1. amorphous Si70Y24La6 oxynitride with 36% N: ML-HSE06 (remark: a learned potential made the glass) predicted electronic band gap taking tail states into account 4.49 eV
2. scandium aluminum zirconium oxide glass (Al/(Sc+Al+Zr) = 0.29, Zr/(Sc+Al+Zr) = 0.21): ML-r2SCAN (remark: a learned potential made the glass) static relative permittivity 17.7
3. Li4RuO4 [P-1]: ML-r2SCAN shear modulus 50 GPa
4. V-terminated vanadium aluminum carbide (0001) covered by zirconium(0001): ML-r²SCAN+rVV10 (remark: this method failed a lab check) separation work 4.33 J/m2
5. V2CrTcCoAlSn4 [Pmm2], (111) facet: ML-r2SCAN surface energy 1.34 J/m2
6. BL Pd2TlS3: ML-r²SCAN+rVV10 (remark: this method failed a lab check) work of adhesion (W_ad) 0.501 J/m2
7. iridium oxide (101) covered by tungsten(110): ML-r²SCAN+rVV10 (remark: this method failed a lab check) separation work 4.66 J/m2
8. amorphous Se61Hf39 oxide: ML-r2SCAN (remark: a learned potential made the glass) static relative permittivity 10.5